Surrogate-model predictions

Substitutional C on the O sublattice paired with a Cr interstitial in monoclinic HfO2 was studied in ML-predicted HSE06, where its binding energy at E_F = the host's own trapped hole's level equals -4.82 eV.

B occupying one Si site and an interstitial N atom on neighbouring sites in 4H-SiC was studied in surrogate HSE06, where its binding energy of the +1 complex equals 2.83 eV.